# Values estimated by a neural network for materials that may not exist (not first-principles results)

Mg₂Fe₂O₅ [Ima2, #46] by ML-r2SCAN -> predicted bandgap 1.31 eV
melt-quenched amorphous SnO₂-Al₂O₃-ZnO (molar ratio 71.2:22.7:6.1) by ML-r2SCAN with HSE06's shift (remark: a learned potential made the glass; this method failed a lab check) -> predicted Tauc band gap 2.84 eV
Cu₃SnO₄ [P1̄, #2] by ML-r2SCAN -> rigidity modulus 35.5 GPa
NaCa₂F₅ [Cmcm, #63] by ML-r2SCAN -> predicted bandgap 7.20 eV
amorphous Ta57B29W14 by ML-r2SCAN (remark: a learned potential made the glass) -> formation energy relative to the pure elements -0.14 eV/atom
In₀.₅Ga₀.₅As₀.₉₃₇₅Sb₀.₀₆₂₅/In₀.₃₁₂₅Al₀.₆₈₇₅Sb heterojunction, strained to GaAs₀.₆₂₅Sb₀.₃₇₅ (110) by ML-HSE06 + SOC (remark: this method failed a lab check) -> CBO (In₀.₃₁₂₅Al₀.₆₈₇₅Sb relative to In₀.₅Ga₀.₅As₀.₉₃₇₅Sb₀.₀₆₂₅) 0.55 eV
BaCeSb₂ [R3̄m, #166] by ML-HSE06 -> predicted bandgap 0.69 eV
CsRb₂AcF₆ [C2/m, #12] by ML-r2SCAN -> valence-band hole effective mass 6.5 m₀
SrNi₂InSi₄ [I4/mmm, #139] by ML-r2SCAN -> predicted bandgap 0.00 eV
Mg₃Te₄ [C2/m, #12], (201̄) facet by ML-r2SCAN+rVV10 -> specific surface energy 0.37 J m-2
MgInN₃ [C2/m, #12] by ML-r2SCAN -> directionally averaged lattice thermal conductivity κ_l at 300 K for a monoisotopic composition (Peierls–Boltzmann equation, r2SCAN) 8.9 W m⁻¹ K⁻¹
melt-quenched amorphous Se₅₅Ge₂₃Te₂₂ by ML-r2SCAN+rVV10 (remark: a learned potential made the glass) -> formation energy relative to the pure elements -0.10 eV/atom
Mg3Ge2 [P-43n], Ge and Mg on each other's sites, charge: 0 by ML-r2SCAN+rVV10 -> E_f (close antisite pair) 1.89 eV
melt-quenched amorphous TiO₂-Al₂O₃-SiO₂-Y₂O₃ (molar ratio 54.2:15.7:25.3:4.8) by ML-r2SCAN (remark: a learned potential made the glass) -> predicted E_gap (incl. tail states) 3.08 eV
RuRh₂Pd [P6₃mc, #186] by ML-r2SCAN -> plasma frequency 6.76 eV
Ba₂CaGa₂P₄ [C2/m, #12] by ML-r2SCAN+rVV10 (remark: without LO-TO splitting) -> maximum zone-center phonon frequency (no LO-TO splitting) 349 cm⁻¹